## Bi2NbKO6 (Pmn2_1)
ML-HSE06+D3 results
ΔHf: -1.89 eV per atom

## Ge3TeS2 (P3m1)
ML-optB86b-vdW results
ΔHf: -0.18 eV per atom

## Pd11Sb (P4/nmm)
ML-r2SCAN results
ΔHf: -0.15 eV per atom

## (IO2)BF4 (Cc)
ML-r2SCAN+rVV10 results
ΔHf: -1.93 eV per atom

## Ge12Li6Br2Cu2FeN8 (C2/c)
ML-r2SCAN+rVV10 results
ΔHf: -0.37 eV per atom

## Zn3Cd4O7 (Cmm2)
ML-r2SCAN results
ΔHf: -1.35 eV per atom

## CsNaIn2TeRuO8 (P1)
ML-r2SCAN results
ΔHf: -1.50 eV per atom

## ZnBaAu2 (P-4m2)
ML-r2SCAN results
ΔHf: -0.56 eV per atom